ML-PBEsol gives Sn$_2$V$_5$Ti$_3$B$_2$S$_{10}$ [P$\bar{3}$m1, #164] a bulk modulus of 83 GPa. ML-r2SCAN predicts that MgCrO4 [Pnma] has a bulk modulus of 63 GPa. ML-r2SCAN+rVV10 predicts that AlNaB$_{13}$C [Ima2, #46] has a bulk modulus of 195 GPa. ML-r2SCAN gives ThBiO$_3$I [P$\bar{3}$m1, #164] a bulk modulus of 42.2 GPa.